Machine-learning estimates, not calculations

[estimated r2SCAN+rVV10] Cmcm CaAg(001)/Fm-3m Rb2Se(111) junction (remark: this method failed a lab check: work of separation): work per unit area to separate the interface into two free surfaces = 0.41 J m⁻²
[estimated r2SCAN+rVV10] F-43m ZnSe(100)/Pna21 BiInO3(110) junction: work per unit area to separate the interface into two free surfaces = 0.84 J m⁻²